Approximate values from a learned model for possibly hypothetical materials.

ML-r²SCAN run on orthorhombic Ba3Ag8Ni3 intermetallic [Immm, orthorhombic] finished: sunlight absorbed by an opaque piece = 41.4 %
ML-r²SCAN run on La5SiAg2Pd6Au [Cm] finished: sunlight absorbed by an opaque piece = 46.3 %
ML-r²SCAN run on triclinic Zn2In4Al5 intermetallic [P-1, triclinic] finished: sunlight absorbed by an opaque piece = 10.6 %
ML-r²SCAN run on CaYPdGa [F-43m] finished: sunlight absorbed by an opaque piece = 39.8 %